Neural-network predictions (not first-principles results).

Ba2Pd6SnAs (R-3m); ML-r2SCAN meta-GGA; ω_p 2.69 eV
Ti(0001)/molybdenum disilicide-type MoSi2(101) stack; ML-r2SCAN+rVV10 (remark: this method failed a lab check); work of separation (WoS) 4.67 J/m²
Lu2Si2O7(010) (C2/m) with an Ag(110) (Fm-3m) overlayer; ML-r2SCAN+rVV10 (remark: this method failed a lab check); work of interfacial separation 1.00 J/m²
LiAg2AsO4 (I-4); ML-GW (G0W0@r2SCAN); estimated band-gap energy 2.55 eV
Ac4Ni3Ir (100) surface (Pmm2); ML-r2SCAN meta-GGA; work function φ 2.55 eV
Ag0.42As0.58 glass; ML-r2SCAN meta-GGA (remark: a learned potential made the glass); total dielectric constant (electronic + ionic) 22.9
Al10Ni2Pd3 (I4/mcm); ML-r2SCAN meta-GGA; ω_p 4.23 eV
NaTaO3/Ba0.5Pb0.5TiO3, pseudomorphic on NdGaO3(001); an ML model of a dielectric-dependent hybrid+SOC (remark: this method failed a lab check); valence band offset of NaTaO3 with respect to Ba0.5Pb0.5TiO3 -1.52 eV